## TiTa2Sb in Ama2, (113) surface
ML-r2SCAN meta-GGA results
vacuum work function: 3.88 eV

## H3 N3 Sc4 (001) in C2/m
ML-r2SCAN meta-GGA results
γ_surf: 0.64 J m⁻²

## Cr3 Ga1 Se8 Ti1 in Pmn2_1
ML-r2SCANh results
static dielectric constant: 14.2

## Mg3IrY2In3 in P-62m
ML-r2SCAN meta-GGA results
incompressibility: 69 GPa